Estimates, from a fitted model

Columns: ML-estimated formation enthalpy per atom [eV per atom]; ML-estimated volume per atom [Å³]
Li2U2S7 | -1.48, 21
Th3Sn5 intermetallic | -0.62, 28
UIn2As4 (uranium indium arsenide) | -0.49, 24
UWO5 (uranium tungsten oxide) (Pbcm) | -2.86, 13.9
P-421m Rb2U2S3O16 | -2.31, 15.4
ThTl2.8Ge0.2 (thorium thallium germanide) | -0.28, 27
CsPuO3 (cesium plutonium oxide) | -2.96, 17.7
U2W3O13 (uranium tungsten oxide) | -2.69, 16.2